Approximate values from a learned model for known or invented materials (not first-principles results)

When MnFeCoRh in Pc is calculated with ML-PBEsol, the shear modulus is 127 GPa.
We ran ML-r2SCAN on Zr2IrPdCu2Al2 in P-4m2 and found that its plasma frequency is 3.57 eV.